Estimated by a model fitted to DFT

fcc Au(110) on top of cubic ScPd₃(111) was studied in ML-r2SCAN+rVV10, where its work per unit area to separate the interface into two free surfaces equals 2.83 J/m2.
Within ML-r2SCAN+rVV10, pyrochlore Gd₂Ti₂O₇(100) on top of cubic Cs₂PbCl₆(100) is found to have a work per unit area to separate the interface into two free surfaces of 0.75 J/m2.
Within ML-r2SCAN+rVV10, tetragonal Fe₂B(001) on top of monoclinic BiVO₄(010) (remark: this method failed a lab check: work of separation) is found to have a work per unit area to separate the interface into two free surfaces of 1.91 J/m2.
Sr(111) on Mo-ended Mo3Si(001) (A15 structure) was studied in ML-r2SCAN+rVV10 (remark: this method has passed no lab check, and failed one on pairs that react), where its reversible work per unit area to separate the interface into two free surfaces equals 1.93 J/m2.
Within ML-r2SCAN+rVV10, the YVO₄(110)/CuZn(110) interface (remark: this method failed a lab check: a work of adhesion's change between two substrates) is found to have a reversible work per unit area to separate the interface into two free surfaces of 0.57 J/m2.
rhombohedral MgTiO₃(101̄4) on top of sillenite Bi₁₂SiO₂₀(110) was studied in ML-r2SCAN+rVV10, where its work per unit area to separate the interface into two free surfaces equals 1.01 J/m2.
TiSi₂(010) (Fddd) on top of γ′-Cu₃Al(001) was studied in ML-r2SCAN+rVV10, where its work per unit area to separate the interface into two free surfaces equals 2.69 J/m2.
Within ML-r2SCAN+rVV10, orthorhombic Ti₉Se₂(100) on top of trigonal Nd₂O₂S(0001) (remark: this method failed a lab check: work of separation) is found to have a work per unit area to separate the interface into two free surfaces of 1.9 J/m2.
Within ML-r2SCAN+rVV10, rhombohedral NaInS₂(101̄1) on top of tetragonal Bi₂O₂Te(101) is found to have a work per unit area to separate the interface into two free surfaces of 0.64 J/m2.
P63/mmc V2AlC(0001) on I4/mcm Ni2B(101) was studied in ML-r2SCAN+rVV10, where its work per unit area to separate the interface into two free surfaces equals 5.51 J/m2.
Within ML-r2SCAN+rVV10, P-62m TaN(10-10) on P4/mbm Hf3Ge2(100) is found to have a work per unit area to separate the interface into two free surfaces of 3.96 J/m2.
Sr(111) on TiB(210) (FeB structure) was studied in ML-r2SCAN+rVV10 (remark: this method has passed no lab check, and failed one on pairs that react), where its reversible work per unit area to separate the interface into two free surfaces equals 1.79 J/m2.
Within ML-r2SCAN+rVV10, cementite-type Cr₃C(010) on top of orthorhombic NiGe(011) is found to have a work per unit area to separate the interface into two free surfaces of 3.97 J/m2.
Within ML-r2SCAN+rVV10, monoclinic CuAl(001) on top of B2 ErMg(100) is found to have a work per unit area to separate the interface into two free surfaces of 3.17 J/m2.
cubic LaRh₂(100) on top of rhombohedral RbLaO₂(101̄4) was studied in ML-r2SCAN+rVV10 (remark: this method failed a lab check: work of separation), where its work per unit area to separate the interface into two free surfaces equals 1.29 J/m2.
TiSi₂(001) (Fddd) on top of orthorhombic CaZrO₃(010) was studied in ML-r2SCAN+rVV10 (remark: this method failed a lab check: work of separation), where its work per unit area to separate the interface into two free surfaces equals 1.52 J/m2.